A fitted model's guesses for real and hypothetical materials (not simulated directly):

[ML-HSE06 + SOC] GaAs0.9375Sb0.0625/Al0.6875Ga0.3125As on In0.25Al0.75P(110): estimated band gap Eg of Al0.6875Ga0.3125As = 1.67 eV
[ML-r²SCAN, against HSE06's band edges] W4Sr7O19 (space group No. 12), Ti substituting for W (Ti_W): trap depth of the deepest defect level, relative to the nearest band edge = 1.43 eV